ML estimates for known or invented materials

With ML-r²SCAN, we obtain for trigonal Ir3Nb2OsPtTi2 (P3) a luminous transmittance of a 10 nm thick film of 13.1 %. With ML-r²SCAN, we obtain for orthorhombic CaMg6Y5 (Cmmm) a luminous transmittance of a 10 nm thick film of 31.9 %. Calculations on cubic Al3Pt3Sc3TaTi7V3 (F-43m) with ML-r²SCAN yield a luminous transmittance of a 10 nm thick film of 18.7 %. Calculations on orthorhombic Cu4Ge4Sn3 (Immm) with ML-r²SCAN yield a luminous transmittance of a 10 nm thick film of 14.2 %.